Machine-learning estimates, not calculations

IrGe4(10-11)/CuS(0001)
functional: estimated r2SCAN+rVV10
work of separation per unit area: 1.37 J m⁻²

TaNi2(112)/CaS(100)
functional: estimated r2SCAN+rVV10
remark: this method failed a lab check: work of separation
work of separation per unit area: 1.28 J m⁻²

TiSb2(110)/SnWO4(010)
functional: estimated r2SCAN+rVV10
remark: this method failed a lab check: work of separation
work of separation per unit area: 0.65 J m⁻²

Nb(100)/BaSnF6(11-20)
functional: estimated r2SCAN+rVV10
remark: this method failed a lab check: work of separation
work of separation per unit area: 2.3 J m⁻²

Cmcm HfSi2(001) on Im-3m Ir3Ge7(110)
functional: estimated r2SCAN+rVV10
work of separation per unit area: 2.57 J m⁻²

V3Si(100)/NdPt2(111)
functional: estimated r2SCAN+rVV10
work of separation per unit area: 3.72 J m⁻²

FeNi3(100)/BaPd(010)
functional: estimated r2SCAN+rVV10
work of separation per unit area: 1.82 J m⁻²

TiSi2(010) (Cmcm)/YSF(10-10)
functional: estimated r2SCAN+rVV10
remark: this method failed a lab check: work of separation
work of separation per unit area: 1.1 J m⁻²

Cmcm ZrGe2(001) on Fm-3m PtSn2(110)
functional: estimated r2SCAN+rVV10
work of separation per unit area: 1.47 J m⁻²

trigonal La2O3(0001)/SrGeTeO6(0001)
functional: estimated r2SCAN+rVV10
work of separation per unit area: 0.87 J m⁻²

Pt(111) deposited on Mo2N(100)
functional: estimated r2SCAN+rVV10
remark: this method has passed no lab check, and failed one on pairs that react
interface separation energy: 4.01 J m⁻²

LaGaO3(100)/LaN(100)
functional: estimated r2SCAN+rVV10
work of separation per unit area: 1.03 J m⁻²

Co2Si(001)/t-ZrO2(001)
functional: estimated r2SCAN+rVV10
remark: this method failed a lab check: work of separation
work of separation per unit area: 1.42 J m⁻²

CuInSe2(101)/TiS2(0001)
functional: estimated r2SCAN+rVV10
work of separation per unit area: 0.34 J m⁻²

Ga(001)/YSi(010)
functional: estimated r2SCAN+rVV10
work of separation per unit area: 2.06 J m⁻²

Fm-3m TiN(100) on I4/mmm Ca4Sb2O(001)
functional: estimated r2SCAN+rVV10
remark: this method failed a lab check: work of separation
work of separation per unit area: 0.68 J m⁻²